These calculated values have been blurred a little, so none is exact.

For largely disordered ReY on amorphous HfO2 (remark: a learned potential made the glass), approximate r2SCAN gives the W_sep (unrelaxed) as 4.3 J/m².
Here the segregation energy relative to bulk germanium for substitutional Te on Ge or Si sites at the Ge/Si(001) interface (at a coverage of 1.69 × 10¹⁴ atoms cm⁻²) is given by approximate r2SCAN as about -0.2 eV.
At the approximate PBE0 level, the pairing energy (> 0 is attractive) for La_{Zr}⁰ + W_{Hf}²⁺ -> (La_{Zr}-W_{Hf})²⁺ for the (W_{Hf} + La_{Zr}) complex in ordered Hf0.5Zr0.5O2 (Pc, ordered alloy structure) is 0.01 eV.
For a system consisting of Si migration by the vacancy mechanism in CdTe (F-43m, zinc-blende, on Cd's site, paired with a vacancy of Cd, charge 0), the approximate r2SCAN highest transition state energy for dopant hopping is about 2.07 eV.
Q: What is the approximate r2SCAN+rVV10 with HSE06 band edges Schottky barrier height for holes for the HoHg (110)/CuAlS2 (110) interface (remark: this method failed a lab check: a barrier's change between two metals on one substrate; 4f levels left out)? A: about 1.7 eV.
Modelling diffusion of Ti-site Mg via Ti vacancies in hcp titanium with approximate r2SCAN, one finds that the impurity-vacancy binding energy (positive for attraction) is about 0.14 eV.
If approximate HSE06 is used for the (Ti_{Si} + S_{C}) complex in 4H-silicon carbide (P63mc), the resulting pairing energy (> 0 is attractive) for Fermi level at the valence band maximum is 0.9 eV.
The approximate r2SCAN value of the segregation energy per defect for a (10-12) grain boundary in Ru with S for its tight atom is -1.50 eV.
The predicted highest transition state energy for dopant hopping for diffusion of O-site Cl via O vacancies in zircon-type ZrSiO4 (+3 charge state), using approximate r2SCAN, is about 2.6 eV.
For substitutional Si on the Ge site at the GaAs/Ge(110) interface (at a coverage of 1.46 × 10¹⁴ atoms cm⁻²), the energy on the substitutional site in the interior of Ge relative to the main interface site expected from approximate HSE06 is about 0.1 eV.
The predicted metastable (3+/2+) level relative to the valence band maximum for the (Ti_{Hf} + N_{O}) complex in o-hafnium dioxide (Pca21), using approximate r2SCAN, is about 0.7 eV.
For interstitial Zn (Zn_{i}) diffusion in zincblende aluminum arsenide (+2 charge state), the approximate HSE06 3D migration barrier is 0.65 eV.
The entry for the (Y_{Sn} + F_{O}) complex in romarchite (stannous oxide) (remark: F_O–Y_Sn(0) has rearranged away from the named sites) records the approximate HSE06 pairing energy (> 0 is attractive) for neutral defects as 0.96 eV.
Applied to the (Cu_{i} + Zn_{Al}) complex in sapphire (aluminium oxide) (remark: the host may rearrange around Zn_Al–Cu_i(-2); Zn_Al–Cu_i can rearrange into a lower defect), approximate HSE06 gives the metastable (−/2−) level's depth below the conduction band minimum as about 0.5 eV.
